formula, method, density ρ [g cm⁻³]
Se₆₉Ga₂₀Si₁₁ glass, an ML model of a learned potential, 3.99
Si₀.₇₅Lu₀.₂₅O₁.₃₉N₀.₃₃ glass, an ML model of a learned potential, 3.45
Si₀.₇₁Sc₀.₁₆Ti₀.₁₃O₁.₁N₀.₅₄ glass, an ML model of a learned potential, 2.88
amorphous Al44La32Ta15Si9 oxide, an ML model of a learned potential, 5.08
"SiO₂–Sc₂O₃–Ta₂O₅ glass (59.2 mol% SiO₂, 22.5 mol% Sc₂O₃, 18.3 mol% Ta₂O₅)", an ML model of a learned potential, 4.17
amorphous Si60Al40 oxynitride with 29% N, an ML model of a learned potential, 2.71
Te₄₂Sb₃₀Ge₁₅S₉Si₄ glass, an ML model of a learned potential, 5.35
amorphous Ta47Al31Ag22 oxynitride with 20% N, an ML model of a learned potential, 6.02
a-Si0.58La0.22Ta0.2O1.037N0.635, an ML model of a learned potential, 4.90
glassy Ga₈₅Ge₁₅, an ML model of a learned potential, 4.75
Si₀.₆₄Ti₀.₂₁Al₀.₁₅O₁.₁₁N₀.₅₅ glass, an ML model of a learned potential, 2.86
"SiO₂–MgO glass (74 mol% SiO₂, 26 mol% MgO)", an ML model of a learned potential, 2.35
SiO₂-TiO₂ glass (molar ratio 86:14), an ML model of a learned potential, 2.27
amorphous Ge55Te32S13, an ML model of a learned potential, 4.93
amorphous Al51Si49 oxynitride with 20% N, an ML model of a learned potential, 2.71
Si₃₇Te₃₀Se₂₃Sb₁₀ glass, an ML model of a learned potential, 4.03